Estimated by a model fitted to DFT

| Formula | Functional | Work of separation [J/m²] |
|---|---|---|
| HoHg (110) deposited on Ag (100) | ML-estimated r2SCAN+rVV10 | 2.1 |
| ZnF₂ (100) deposited on CuGaS₂ (101) | ML-estimated r2SCAN+rVV10 | 0.9 |